Surrogate-model predictions

1. orthorhombic SrSnO3(010) covered by hexagonal Be(0001): ML-r²SCAN+rVV10 (remark: this method failed a lab check: work of separation) work of interfacial separation 2.49 J m⁻²